# Machine-learning estimates (not calculations)

Within ML-DFT-HSE06, Sr2CeHfN4 in P2/m is found to have an estimated band gap including spin-orbit coupling of 1.37 eV.
In2PtSn2 in P4/mbm was studied in ML-DFT-r2SCAN, where its estimated band gap including spin-orbit coupling equals 0.00 eV.